{"formula": "Ga0.6875Al0.3125As/Ga0.75Al0.25As heterojunction grown on In0.125Al0.875As(001)", "xc": "ML-HSE06 + SOC", "estimated band gap E_g of the first layer [eV]": 1.6}
{"formula": "GaSb/Hg0.1875Mg0.8125S0.4375Te0.5625 heterojunction grown on InAs(110)", "xc": "ML-HSE06 + SOC", "estimated band gap E_g of the first layer [eV]": 0.6}